Estimated by a model fitted to DFT

* SiC (space group P63mc), Bi migration by the vacancy mechanism, 4H, on Si's site, paired with a vacancy of Si, charge 0: ML-estimated r2SCAN kinetic barrier to long-range diffusion 5.21 eV